Note: every value here is a machine-learned estimate of the named method's result; none was calculated or measured. Some random noise has been added.

Applied to the 1NN complex of Sb substituting for Si with the B interstitial in SiGe (F-43m), ML-predicted HSE06 gives the neutral-pair binding energy (positive when the pair is more stable than its separate neutral parts) as about 0.8 eV.
The relaxed separation energy per unit area for the CuPd(110)/rutile-type RuO2(100) interface after the addition of 7.2 B atoms per square nanometre (remark: not checked against measurements), according to ML-predicted r2SCAN, is about 1.5 J/m².
When the NiAl(110)/rhombohedral perovskite-type LaAlO3(10-10) stack with an amount of C equivalent to 0.54 ML between the layers (remark: this method failed a lab check: a work of adhesion's change between two substrates) is treated with ML-predicted r2SCAN+rVV10, the relaxed work of adhesion is 0.7 J/m2.
What does ML-predicted HSE06 give for the binding energy (energy released when two neutral defects form a neutral pair) of the Cu_i defect and one Co atom in an interstitial position on neighbouring sites in Ge (Fd-3m)? about 0.6 eV.
According to ML-predicted r2SCAN+rVV10, the relaxed separation work for the Au(111)/WO3(001) (monoclinic tungsten trioxide structure) boundary decorated with H at 12.0 atoms per nm² (remark: this method failed a lab check: a work of adhesion's change between two substrates) equals about 0.5 J/m².
Our ML-predicted HSE06 estimate of the neutral complex binding energy for an extra Co atom between lattice sites paired with In on the Ge sublattice at nearest-neighbour distance in SiGe, ordered as zinc blende (the real alloy is random) is 1.4 eV.
In ML-predicted r2SCAN, the best-site segregation energy associated with substitutional S at the junction of ScRu and Si(111) (remark: an idealized interface) is -2.69 eV.
Applied to a single Pt atom replacing Si and a single Si vacancy on neighbouring sites in SiO2, ML-predicted HSE06 gives the pair binding strength (energy by which the neutral pair lies below its separate neutral constituents) as about 4.3 eV.
The entry for a film of Al(111) on rock salt-type HfC(110) with a sheet density of 3.3e14 S atoms per cm² at the interface (remark: not checked against measurements) records the ML-predicted r2SCAN relaxed separation work as about 2.53 J/m2.
Using ML-predicted r2SCAN, we find that the best-site segregation energy (interface minus semiconductor interior) for one Na atom in an interstitial position at the boundary between SiGe(110) and a film of PdBi2 (remark: an idealized interface) is -1.2 eV.
According to ML-predicted r2SCAN, the segregation energy (best interface site versus semiconductor bulk, negative values favour pile-up) for P on the Ge sublattice at the buried interface of V3Si-covered Ge(110) (remark: an idealized interface) equals -2.8 eV.
If you need the impurity-modified work of separation for Ir(111) in contact with Ta2O5(111) (B-type pentoxide structure) across an interface containing Si at a coverage of 0.12 ML (remark: not checked against measurements), ML-predicted r2SCAN gives about 0.9 J/m2.
System: La at a site normally held by Si immediately neighbouring the Re-on-Si substitution in Si; functional: ML-predicted HSE06; pair binding energy (energy of the isolated neutral defects minus that of the neutral pair): about 2.28 eV.
ML-predicted r2SCAN puts the relaxed interfacial work of separation for an interface holding 6.5 H atoms per square nanometre between Ni(001) and PtCoO2(01-12) (delafossite structure) (remark: not checked against measurements) at 2.2 J/m2.
Density functional theory with ML-predicted HSE06 puts the binding energy (drop in energy from two distant neutral defects to one neutral pair) for Co substituting for Zn and the vanadium interstitial in adjacent positions in the ZnTe (F-43m) lattice at 2.7 eV.
Property: neutral-interstitial binding energy; system: Ge (Fd-3m) containing interstitial Ti attached to a vacant site bordered by four Sb in substitutional positions; ML-predicted HSE06 value: about 1.0 eV.
Density functional theory with ML-predicted HSE06 puts the pair dissociation energy (energy needed to split the neutral pair into isolated neutral defects) for a pair of adjacent defects in SiGe, ordered as zinc blende (the real alloy is random) comprising the Ag_Si substitutional defect and the Mg_Ge substitutional defect at 1.2 eV.
